# Output of a DFT surrogate for real and hypothetical materials

compound	functional	result
P21/m TiS3(001) on Fd-3m Si(111), fit 3	ML-r²SCAN+rVV10 with HSE06 band edges	valence-band offset (TiS3 minus Si) 0.09 eV
BaAgSb (0001)/SrMoO4 (001)	ML-r²SCAN+rVV10 with HSE06 band edges	valence-band offset (BaAgSb minus SrMoO4) 5.12 eV
BeP2 (11-1)/orthorhombic CsPbBr3 (010)	ML-r²SCAN+rVV10 with HSE06 band edges	valence-band offset (BeP2 minus CsPbBr3) 0.17 eV
P-3m1 CaI2(0001) on Pnma GeSe(001)	ML-r²SCAN+rVV10 with HSE06 band edges	valence-band offset (CaI2 minus GeSe) -2.06 eV
P212121 BaGeO3(001) on Cmcm BaZnOS(110)	ML-r²SCAN+rVV10 with HSE06 band edges	valence-band offset (BaGeO3 minus BaZnOS) -2.55 eV
BaCu2O2 (001)/CaZnF4 (001)	ML-r²SCAN+rVV10 with HSE06 band edges	valence-band offset (BaCu2O2 minus CaZnF4) 4.87 eV
LaYO3 (100)/rhombohedral LaAlO3 (11-20)	ML-r²SCAN+rVV10 with HSE06 band edges	valence-band offset (LaYO3 minus LaAlO3) -0.10 eV
P63/mmc InGaO3(10-10) on Pm-3m BaSnO3(100), fit 3	ML-r²SCAN+rVV10 with HSE06 band edges	valence-band offset (InGaO3 minus BaSnO3) -0.06 eV
CaNb2O6 (010)/TiO2 (100) [P42/mnm]	ML-r²SCAN+rVV10 with HSE06 band edges	valence-band offset (CaNb2O6 minus TiO2) -0.95 eV
SrMg2N2 (0001)/HgCdTe2 (112) [zincblende (110)]	ML-r²SCAN+rVV10 with HSE06 band edges	valence-band offset (SrMg2N2 minus HgCdTe2) -0.09 eV
SrSe (100)/Ag2BaGeS4 (001)	ML-r²SCAN+rVV10 with HSE06 band edges	valence-band offset (SrSe minus Ag2BaGeS4) -0.21 eV
cubic ZrO2 (111)/SnTe (100)	ML-r²SCAN+rVV10 with HSE06 band edges	valence-band offset (ZrO2 minus SnTe) -4.04 eV
Fm-3m NaCl(100) on F-43m AlSb(110)	ML-r²SCAN+rVV10 with HSE06 band edges	valence-band offset (NaCl minus AlSb) -4.09 eV
HfSe2 (0001)/AgCl (100)	ML-r²SCAN+rVV10 with HSE06 band edges	valence-band offset (HfSe2 minus AgCl) -0.05 eV
CaS (100)/MgSe2 (100)	ML-r²SCAN+rVV10 with HSE06 band edges	valence-band offset (CaS minus MgSe2) -0.20 eV
Pnma MoO3(100) on I-4 Cu2ZnGeS4(001), fit 2	ML-r²SCAN+rVV10 with HSE06 band edges	valence-band offset (MoO3 minus Cu2ZnGeS4) -2.09 eV
BeS (110)/Au2O3 (110)	ML-r²SCAN+rVV10 with HSE06 band edges	valence-band offset (BeS minus Au2O3) -0.04 eV
LaCuOS (102)/CaMoO4 (101)	ML-r²SCAN+rVV10 with HSE06 band edges	valence-band offset (LaCuOS minus CaMoO4) 3.44 eV
P42/mnm ZnSb2O6(100) on Fd-3m Ge(100)	ML-r²SCAN+rVV10 with HSE06 band edges	valence-band offset (ZnSb2O6 minus Ge) -3.13 eV
In4Sn3O12 (001)/rhombohedral Ga2O3 (0001)	ML-r²SCAN+rVV10 with HSE06 band edges	valence-band offset (In4Sn3O12 minus Ga2O3) -0.24 eV
CdZnTe2 (001) [zincblende (100)]/Ca3WO6 (10-1)	ML-r²SCAN+rVV10 with HSE06 band edges	valence-band offset (CdZnTe2 minus Ca3WO6) 2.94 eV
P63mc InN(10-10) on Pbam Bi2Al4O9(010)	ML-r²SCAN+rVV10 with HSE06 band edges	valence-band offset (InN minus Bi2Al4O9) 1.27 eV
P-3m1 La2O2S(0001) on F-43m GaAs(110)	ML-r²SCAN+rVV10 with HSE06 band edges	valence-band offset (La2O2S minus GaAs) -2.06 eV
hexagonal GaN (11-20)/InP (100)	ML-r²SCAN+rVV10 with HSE06 band edges	valence-band offset (GaN minus InP) -0.89 eV